To the reader: each result here is what a machine-learned model estimates the named functional would give, not a calculation or measurement. Some random noise has been added.

Going by surrogate r2SCAN+rVV10, the interfacial work of separation (both surfaces relaxed, impurity retained by the one that binds it more strongly) for Be(0001) on Nb-ended aluminium diboride-type NbB2(0001) with 3.4e14 Cl atoms per square centimetre trapped beneath the film (remark: this method has passed no lab check, and failed one on pairs that react) should be about 0.7 J/m2.
At the surrogate HSE06 level, the pairwise binding energy for one Li atom in place of a host Zn atom with the O_i defect as its nearest neighbour in ZnS (remark: all defects neutral) is 1.0 eV.
Our surrogate r2SCAN estimate of the interface segregation energy for Zn occupying one Si site at the boundary between SiGe(110) and a film of V5Si3 (remark: an idealized interface) is -1.2 eV.
Here the segregation energy for CaSi on Si(110) with one B atom in an interstitial position at the interface (remark: an idealized interface) is given by surrogate r2SCAN as -1.3 eV.
For the best-site segregation energy (interface minus semiconductor interior) for an extra Ti atom between lattice sites at an interface site in the NbGe2/Ge(110) stack (remark: an idealized interface), the surrogate r2SCAN value is -2.6 eV.
Within the surrogate HSE06 approximation, the neutral binding energy (referenced to the two isolated neutral defects, positive if pairing is favoured) for ZnSe with Pt occupying one Zn site sitting right next to a vacant Zn site takes the value 1.9 eV.
What does surrogate r2SCAN+rVV10 give for the relaxed work of adhesion of Au(001) in contact with MoB2(10-14) (rhombohedral MoB2 structure) across an interface containing B at 3/4 monolayer coverage (remark: this method has passed no lab check, and failed one on pairs that react)? 2.1 J/m².
Surrogate r2SCAN+rVV10 puts the work of separation (relaxed separated slabs minus the joined interface, per unit area, with the impurity on its preferred side) for ZrO2(101) (tetragonal zirconia structure) covered first with N at a dose of 9.9e14 cm^-2 and then with Cd(0001) (remark: this method failed a lab check: a work of adhesion's change between two substrates) at 0.4 J/m2.
We report the surrogate HSE06 binding energy (drop in energy from two distant neutral defects to one neutral pair) for a defect pair in rutile GeO2 with a single Na atom replacing Ge next to Al on the Ge sublattice as -0.3 eV.
If you need the work of separation after relaxation for the Ir(111)/RuO2(101) (rutile structure) boundary decorated with Si at 0.67 monolayer coverage (remark: this method has passed no lab check, and failed one on pairs that react), surrogate r2SCAN+rVV10 gives 3.6 J/m².
